ML-DFT (r2SCAN) predicts that a neutral O vacancy in Ra2AcNbO6 (C2/m) (O-rich) has a defect formation energy of 6.42 eV.
ML-DFT (r2SCAN) predicts that the a-Al2O3/Ca3Mo interface (remark: a learned potential made the glass) has a rigid work of separation of 2.80 J/m2.
ML-DFT (r2SCAN) gives the (111) tetragonal Nb2VGa surface (P4_2/mmc) an E_vac − E_F of 3.92 eV.
ML-PBEsol + SOC gives cubic TaFe2 (Fd-3m) a ρ(300 K) of 45.0 micro-ohm cm.
ML-DFT (r2SCAN) predicts that the a-ZrO2/PdV interface, with 2 O/nm² at the interface (remark: a learned potential made the glass; this method failed a lab check) has an effective work function of 4.16 eV.
ML-DFT (r2SCAN) gives Zn2Zr3Nb2O13 (P-3m1) an electronic contribution to the dielectric constant from r2SCAN of 4.94.
ML-r²SCAN+rVV10 gives Tl2NpGeS4 (P2/m) an average electron effective mass of 5.0 mₑ.
ML-DFT (r2SCAN) predicts that the (001) tetragonal Ta4MoC4 surface (I4mm) has an E_vac − E_F of 3.65 eV.